Surrogate-model predictions

compound	theory	remark	ideal work of separation [J/m^2]
Pm-3m AuZn(110) on Fm-3m HfN(100)	surrogate r²SCAN+rVV10	-	2.22
P212121 BaGeO3(001) on P21/c La2Si2O7(001)	surrogate r²SCAN+rVV10	-	0.99
Er (0001)/ScB2 (0001) interface	surrogate r²SCAN+rVV10	-	4.69
LaPt2 (111)/SrTiO3 (100) interface	surrogate r²SCAN+rVV10	this method failed a lab check: work of separation	1.94
P63/mmc Hf3Al3C5(0001) on Im-3m Cr(110)	surrogate r²SCAN+rVV10	-	2.68
cubic CdS (100)/Ga2Te5 (121) interface	surrogate r²SCAN+rVV10	-	0.52
TaSi2 (10-10)/Pd2Si (10-10) interface	surrogate r²SCAN+rVV10	-	3.47
YGe3 (010)/Bi2O2S (110) interface	surrogate r²SCAN+rVV10	this method failed a lab check: work of separation	2.12